Every entry in this file is a machine-learned estimate of what the listed functional would return, not a calculated or measured result. Some random noise has been added.

Within the ML-estimated HSE approximation, the binding energy (neutral pair from neutral constituents, energy cost of separating the pair) for a pair made of a substitutional tantalum impurity at the zirconium site and a substitutional tantalum impurity at the zirconium site (Ta_{Zr}–Ta_{Zr}) in zircon (ZrSiO4) takes the value about 0.43 eV.
Note on the Cr(110)-on-YOF(0001) interface carrying 12.1 chlorine atoms per square nanometre (remark: this method failed a lab check: a work of adhesion's change between two substrates): separation energy per unit area (after relaxation, impurity kept on the side that minimizes the energy) with ML-estimated r2SCAN+rVV10 is 0.3 J/m².
The ML-estimated r²SCAN number for the interfacial segregation energy (energy at the preferred interface site, taking the semiconductor interior as zero) of one chlorine atom in an interstitial position at the junction of TiAl and SiGe(110) (remark: an idealized interface) is -2.75 eV.
The entry for the H-Li pair (H_O–Li_Al) in θ-Al2O3 records the ML-estimated HSE complex binding energy (energy released on pairing) for neutral defects as about 2.67 eV.
For the binding energy (neutral defects, energy cost of separating the pair) of the Cu_i–W_Sc pair in cubic Sc2O3, ML-estimated HSE yields 0.3 eV.
Here the binding energy (positive if they attract) (between neutral defects) for the Sc_i–Na_i pair in theta-Al2O3 is given by ML-estimated HSE as -0.4 eV.
The table lists the ML-estimated r²SCAN relaxed interfacial work of separation for S-terminated Ti₂SC(0001) covered first with chlorine at 0.38 monolayer coverage and then with Pt₃Sn(111) (remark: not checked against measurements) as about 0.1 J/m².
The ML-estimated r²SCAN prediction for the work of separation of Ta₂B(101) covered first with a sheet density of 5.7e14 silicon atoms per cm² and then with Nb(110) (remark: not checked against measurements) is about 3.6 J/m².
With the ML-estimated r²SCAN functional, the interfacial work of separation (both surfaces relaxed, impurity retained by the one that binds it more strongly) for Cu(001) bonded to corundum-type Al₂O₃(11-20) with a sheet density of 2.8e14 chromium atoms per cm² in between (remark: not checked against measurements) works out to 0.6 J/m².
Next is the Al-F pair (Al_Ge–F_i) in diamond-cubic Ge, where ML-estimated HSE puts the complex binding energy for neutral defects (positive = bound) at 1.2 eV.
The ML-estimated r²SCAN functional places the segregation energy per atom (most stable interface position minus a position inside the semiconductor) for the Cu_i defect sitting between the Ta₂Co film and the Si(111) surface (remark: an idealized interface) at -1.1 eV.
With exchange and correlation described by ML-estimated r²SCAN, the dopant segregation energy for an extra iron atom between lattice sites at the interface of Si(110) with an overlayer of La (remark: an idealized interface) is -2.5 eV.
Using ML-estimated r²SCAN, we find that the segregation energy (best interface site versus semiconductor bulk, negative values favour pile-up) for an interstitial platinum atom at the interface of CaGe on Si(110) (remark: an idealized interface) is -2.4 eV.
Estimated solute segregation energy (energy with the dopant at its preferred interface site less that with it in the semiconductor) for gallium on the Si sublattice at the boundary between Si(001) and a film of Mo₃Ge (remark: an idealized interface) (ML-estimated r²SCAN): -0.9 eV.
Method: ML-estimated HSE; property: association energy (positive if bound) for neutral defects; structure: the $\mathrm{Hf_{Si}}$–$\mathrm{Cr_{i}}$ complex in zinc-blende SiGe (an ordered alloy); value: 1.09 eV.
Entry for Co on Si's site next to Zr on Si's site in diamond cubic Si (Fd-3m): ML-estimated HSE pair binding energy (isolated defects minus complex) for neutral defects = about 1.54 eV.
